Learned estimates of DFT results.

We ran ML-r2SCAN on a WNi(110) slab in P2_13 and found that its E_surf is 2.98 J/m2. We ran ML-r²SCAN+rVV10 on the (101) surface of In2SnTe in I-42d and found that its E_surf is 0.54 J/m2. When a Sc4GaO(110) slab in Cmcm is calculated with ML-r2SCAN, the E_surf is 1.37 J/m2. We ran ML-r2SCAN on a CoInN(210) slab in Pnma and found that its E_surf is 0.68 J/m2. When a silver hexachlororhenate(0001) slab in P-31m is calculated with ML-r2SCAN, the E_surf is 0.06 J/m2. We ran ML-r2SCAN on the (001) surface of KSc2Ir6Ge2Al2As2 in I4/mmm and found that its E_surf is 0.21 J/m2. We ran ML-r²SCAN+U on the (40-1) facet of C2/c clinoferrosilite (ferrous metasilicate) and found that its E_surf is 0.92 J/m2. We ran ML-r²SCAN+rVV10 on an In2SnO5(010) slab in Pbcn and found that its E_surf is 1.42 J/m2. When a Mo2Be3B2(31-2) slab in C2/m is calculated with ML-r2SCAN, the E_surf is 2.41 J/m2. We ran ML-r2SCAN on a Ta9B2N8(20-23) slab in P-6m2 and found that its E_surf is 3.02 J/m2. We ran ML-r2SCAN on a Ru4MoZn3(001) slab in P4/mmm and found that its E_surf is 2.11 J/m2. We ran ML-r2SCAN on the (101) surface of MnFe3Al4 in I4/mmm and found that its E_surf is 1.94 J/m2. We ran ML-r2SCAN on a ScGaAs2(013) slab in Pna2_1 and found that its E_surf is 0.67 J/m2. We ran ML-PBEsol on the (10-10) surface of CaAg4Pt in P-6m2 and found that its E_surf is 1.04 J/m2. When a Tb8Zn3Ga4I(111) slab in P-43m is calculated with ML-r2SCAN, the E_surf is 1.10 J/m2. When an Ag16Cd8Sn8TeSe24S7(111) slab in Cm is calculated with ML-r2SCAN, the E_surf is 0.33 J/m2.